TiSiSbMoPd6 (R-3, no. 148) by ML-r²SCAN => predicted energy gap 0.0 eV
Pt2Co2Hg (Pmmm, no. 47) by ML-r²SCAN => predicted energy gap 0.0 eV
MgIn2N2 (R-3m, no. 166) by ML-r2SCAN+rVV10 => predicted energy gap 0.6 eV
CsLuUS5 (Cmcm, no. 63) by ML-r2SCAN+rVV10 => predicted energy gap 0.7 eV